Machine-learning estimates, not calculations

crystal	method	remark	work of separation [J/m²]
hexagonal AlTi4N3 (0001)/trigonal Pr2O2S (0001) interface	ML-estimated r2SCAN+rVV10	this method failed a lab check: work of separation	2.1